Estimates, from a fitted model

Room-temperature ML-estimated lattice constant c of rhombohedral Gd2SiI2 (space group R-3m): 25.99 angstroms